Machine-learning estimates, not calculations

Task: estimate the ML-estimated r2SCAN+rVV10 result for Pnma CaZrO3(100) on P63/mmc WSe2(0001).
Answer: interfacial work of separation 0.4 J/m^2

Task: estimate the ML-estimated r2SCAN+rVV10 result for YPt2(111) covered by LaSb(100).
Answer: interfacial work of separation 2 J/m^2

Task: estimate the ML-estimated r2SCAN+rVV10 result for Im-3m V(110) on P-4m2 CdZnTe2(112) [zincblende (110)] (remark: this method failed a lab check: work of separation).
Answer: interfacial work of separation 2 J/m^2

Q: What does ML-estimated r2SCAN+rVV10 give for Zn(0001) on Y2Si2O7(110) (thortveitite structure) (remark: this method failed a lab check: a work of adhesion's change between two substrates)?
A: The interfacial work of separation is 0.7 J/m^2.

Task: estimate the ML-estimated r2SCAN+rVV10 result for SrNb4O6(001) covered by WB(001).
Answer: interfacial work of separation 1.5 J/m^2

Q: What does ML-estimated r2SCAN+rVV10 give for Lu(0001) covered by Mo3B2(201)?
A: The interfacial work of separation is 3.9 J/m^2.

Task: estimate the ML-estimated r2SCAN+rVV10 result for Rb2S(111) covered by Er(0001) (remark: this method failed a lab check: work of separation).
Answer: interfacial work of separation 0.4 J/m^2

Task: estimate the ML-estimated r2SCAN+rVV10 result for R-3m RbDyS2(0001) on I4/mmm Ca4As2O(101).
Answer: interfacial work of separation 0.6 J/m^2

Task: estimate the ML-estimated r2SCAN+rVV10 result for PtIn2(111) covered by TbHg(111).
Answer: interfacial work of separation 2.1 J/m^2

Q: What does ML-estimated r2SCAN+rVV10 give for NiSi2(111) covered by AuSn(0001)?
A: The interfacial work of separation is 2.2 J/m^2.

Task: estimate the ML-estimated r2SCAN+rVV10 result for MgSiN2(010) covered by VRh3(110) (remark: this method failed a lab check: work of separation).
Answer: interfacial work of separation 2.5 J/m^2

Task: estimate the ML-estimated r2SCAN+rVV10 result for a film of Pd(001) on Co2Si-type Ni2Si(100) (remark: this method has passed no lab check, and failed one on pairs that react).
Answer: interfacial work of separation 3.8 J/m^2

Task: estimate the ML-estimated r2SCAN+rVV10 result for Li(110) on Sr-ended SrHfO3(101) (orthorhombic perovskite structure) (remark: this method failed a lab check: a work of adhesion's change between two substrates).
Answer: interfacial work of separation 0.9 J/m^2

Q: What does ML-estimated r2SCAN+rVV10 give for NiB(111) covered by Pt(110)?
A: The interfacial work of separation is 4.1 J/m^2.

Task: estimate the ML-estimated r2SCAN+rVV10 result for NaLuS2(10-14) covered by La2O2Se(01-11).
Answer: interfacial work of separation 1 J/m^2

Task: estimate the ML-estimated r2SCAN+rVV10 result for Fm-3m Pd(110) on Pnma YCuS2(001) (remark: this method failed a lab check: work of separation).
Answer: interfacial work of separation 1.4 J/m^2

Task: estimate the ML-estimated r2SCAN+rVV10 result for KCuO2(010) covered by BaHCl(001).
Answer: interfacial work of separation 0.2 J/m^2

Task: estimate the ML-estimated r2SCAN+rVV10 result for PrScO3(101) covered by BaO(100).
Answer: interfacial work of separation 1.9 J/m^2

Q: What does ML-estimated r2SCAN+rVV10 give for rhombohedral Ga2O3(01-12) covered by hexagonal Co(10-10) (remark: this method failed a lab check: work of separation)?
A: The interfacial work of separation is 1.7 J/m^2.

Task: estimate the ML-estimated r2SCAN+rVV10 result for CaMg2Bi2(0001) covered by YCo5(0001) (remark: this method failed a lab check: work of separation).
Answer: interfacial work of separation 2.5 J/m^2

Q: What does ML-estimated r2SCAN+rVV10 give for Fm-3m K2Se(110) on R-3m Sr3V2O8(01-12)?
A: The interfacial work of separation is 0.9 J/m^2.

Q: What does ML-estimated r2SCAN+rVV10 give for V3Si(100) covered by WP2(010)?
A: The interfacial work of separation is 3.7 J/m^2.

Q: What does ML-estimated r2SCAN+rVV10 give for Fm-3m Mg2Sn(110) on Fd-3m MgAl2O4(110)?
A: The interfacial work of separation is 1.1 J/m^2.

Q: What does ML-estimated r2SCAN+rVV10 give for YTaO4(001) covered by NiWO4(120)?
A: The interfacial work of separation is 1.5 J/m^2.

Task: estimate the ML-estimated r2SCAN+rVV10 result for Gd2O3(110) covered by Cu2O(110).
Answer: interfacial work of separation 1.8 J/m^2

Q: What does ML-estimated r2SCAN+rVV10 give for I41/a CaZnF4(001) on I222 Ag2BaSnSe4(001)?
A: The interfacial work of separation is 0.5 J/m^2.

Q: What does ML-estimated r2SCAN+rVV10 give for RuIn3(101) covered by Cs2ZrCl6(110)?
A: The interfacial work of separation is 0.5 J/m^2.

Q: What does ML-estimated r2SCAN+rVV10 give for P63/mmc NiSb(10-11) on I-42d AgAlTe2(103) (remark: this method failed a lab check: work of separation)?
A: The interfacial work of separation is 1.3 J/m^2.

Q: What does ML-estimated r2SCAN+rVV10 give for hexagonal NbN(10-12) covered by Na(110)?
A: The interfacial work of separation is 1.7 J/m^2.

Q: What does ML-estimated r2SCAN+rVV10 give for Fm-3m HgPo(100) on I-43m Pd16S7(110)?
A: The interfacial work of separation is 1.9 J/m^2.

Q: What does ML-estimated r2SCAN+rVV10 give for I4/mcm Ni2B(101) on P4mm BaTiO3(100) (remark: this method failed a lab check: work of separation)?
A: The interfacial work of separation is 1.8 J/m^2.

Q: What does ML-estimated r2SCAN+rVV10 give for a film of Sb(0001) on fluorite-type ThO2(111) (remark: this method failed a lab check: a work of adhesion's change between two substrates)?
A: The interfacial work of separation is 0.3 J/m^2.